Surrogate-model predictions

[ML-estimated r²SCAN+rVV10] B13C2(0001) on Pd3Sn(111): interfacial work of separation = 3.41 J m⁻²
[ML-estimated r²SCAN+rVV10] YRh2(111) on NdHg(110): interfacial work of separation = 2.79 J m⁻²